Neural-network predictions for materials that may not exist

| Compound | Space group | System | Theory | Result |
|---|---|---|---|---|
| Al<sub>5</sub>P<sub>3</sub>Se<sub>3</sub> | Pmm2, #25 | at 300 K | ML-r²SCAN | lattice thermal conductivity 16.0 W/(m K) |
| BaCuS<sub>3</sub> | P2<sub>1</sub>, #4 | - | ML-r2SCAN+rVV10 | highest plasma frequency 1.76 eV |
| Ge<sub>4</sub>Se<sub>3</sub>Te | Pm-3m, #221 | - | ML-r2SCAN+rVV10 | Young's modulus 110 GPa |
| Y<sub>3</sub>TaO<sub>7</sub> | P-1, #2 | at 300 K | ML-r²SCAN | median speed (heat carriers) 3.31 km/s |
| CaYNiO<sub>4</sub> | P6<sub>3</sub>/mmc, #194 | - | ML-r2SCAN+U | magnetisation 0.081 T |
| In<sub>9</sub>Se<sub>8</sub> | P-6m2, #187 | - | ML-r2SCAN+rVV10 | states at Fermi level 0.167 per eV per atom |
| Li2Ni2US4 | C2/m, No. 12 | - | ML-r²SCAN | density 5.39 g/cm³ |
| RbGe<sub>6</sub>Sb<sub>6</sub> | C2/m, #12 | - | ML-r²SCAN | resistivity times mean free path along worst axis 109 ×10⁻¹⁶ Ω m² |
| Mg<sub>3</sub>IrSi | P1, #1 | - | ML-r²SCAN | largest atomic moment 0.146 μB |
| Ba<sub>3</sub>RhPt<sub>2</sub>Sn<sub>3</sub> | P-62m, #189 | - | ML-r²SCAN | estimated band gap with spin-orbit coupling 0.00 eV |
| GaAs<sub>1−x</sub>Sb<sub>x</sub> (x = 0.6875)–In<sub>0.25</sub>Al<sub>0.75</sub>As<sub>0.375</sub>Sb<sub>0.625</sub> heterointerface (substrate: InAs(001)) | - | - | ML-HSE06 + spin-orbit coupling | estimated first layer's gap 0.360 eV |
| K<sub>2</sub>HgI<sub>3</sub>F | Immm, #71 | - | ML-r2SCAN+rVV10 | distance to the next valence band 0.059 eV |
| V10Co6B | P-31m | - | ML-r²SCAN | hydrostatic bulk modulus 211 GPa |
| Tl<sub>2</sub>CdGeS<sub>4</sub> | I-42m, #121 | - | ML-r2SCAN shifted to the HSE06 gap + spin-orbit coupling | refractive index at 589 nm (across c) 3.00 |
| Y<sub>2</sub>P<sub>2</sub>Al<sub>3</sub> | Imm2, #44 | - | ML-r²SCAN | resistivity times mean free path along best axis 16.5 ×10⁻¹⁶ Ω m² |
| Lu<sub>4</sub>P<sub>12</sub>O<sub>35</sub>Se | Cm, #8 | - | ML-r2SCANh | net moment 0.000 μB/atom |
| YMg<sub>14</sub>La | P-6m2, #187 | - | ML-r²SCAN | interband ε2 (0.5 eV) 141 |
| Y2TiLiB2N2 | P-4m2 | - | ML-r²SCAN | interband ε2 (0.75 eV) 20.3 |
| LaPd5Sn3 | Cmcm | - | ML-r²SCAN | plasmonic quality −ε1/ε2 at 633 nm 0.31 |
| MnGa<sub>3</sub> | Pm-3m, #221 | - | ML-r²SCAN | density 6.98 g/cm³ |
| Pr4Ni3Zn | Pmm2 | - | ML-r²SCAN | absorption of a small sphere in water (400 to 700 nm) 16.6 μm²/μm³ |
| Si<sub>3</sub>Sn<sub>4</sub>PbSe<sub>12</sub> | P4/nbm, #125 | at 300 K | ML-r²SCAN | lattice thermal diffusivity 0.313 mm²/s |
| LaRhPtIn | P-3m1, #164 | - | ML-r²SCAN | reflectance (450 nm) 49.7 % |
| BaGaSbO5 | P3221 | - | ML-r2SCAN + spin-orbit coupling | r2SCAN gap with the coupling 2.98 eV |
| Ca2YAl4Rh | R-3m | - | ML-r²SCAN | unscreened plasma energy of free electrons 3.56 eV |
| Sc<sub>4</sub>Si<sub>32</sub>Ni<sub>27</sub>Ru<sub>3</sub> | Pmmm, #47 | - | ML-r²SCAN | density 6.09 g/cm³ |
| Ca<sub>2</sub>MgO<sub>3</sub> | I4/mmm, #139 | - | ML-HSE | estimated least direct gap 5.66 eV |
| HgAl2GeAs4 | C2/m | - | ML-r²SCAN | net moment 0.000 μB/atom |
| Cs4Li6Nb3AgF26 | Cmc21 | - | ML-r2SCAN + spin-orbit coupling | r2SCAN gap with the coupling 3.20 eV |
| La3PtAg | Cmcm | - | ML-r²SCAN | rms Fermi velocity 3.16 ×10⁵ m/s |
| Mg<sub>3</sub>Mn<sub>3</sub>(VO<sub>4</sub>)<sub>4</sub> | P2<sub>1</sub>/c, #14 | - | ML-r2SCAN+U | electron density of states mass 9.0 m_e |
| La3Ni3Al4 | P-6m2 | - | ML-r²SCAN | interband ε2 (2 eV) 23.9 |